These calculated values have been blurred a little, so none is exact

At the approximate HSE06 level, H at an interstitial site with C substituting for O as its nearest neighbour in α-Al2O3 (space group R-3c) (remark: the host may rearrange around C_O–H_i(-3)) shows a (-1/-3) level measured from the valence band maximum of 7.59 eV. At the approximate HSE06 level, the S_N-V_Al complex in wurtzite AlN (remark: S_N–v_Al can rearrange into a lower defect) shows a transition level above valence band (+1/0) of 1.4 eV. At the approximate HSE06 level, the nearest-neighbour configuration of the C-on-O substitution and one Ca atom in place of a host Zr atom in monoclinic ZrO2 (remark: the host may rearrange around C_O–Ca_Zr(+1)) shows a +1/-1 ionization level above the VBM of 3.91 eV. At the approximate HSE06 level, C replacing an O atom next to a H interstitial in HfZrO4 (space group Pc) (an ordered alloy) (remark: the host may rearrange around C_O–H_i(+7); C_O–H_i(+7) may not be converged) shows a transition level above valence band (+7/+5) of 2.56 eV.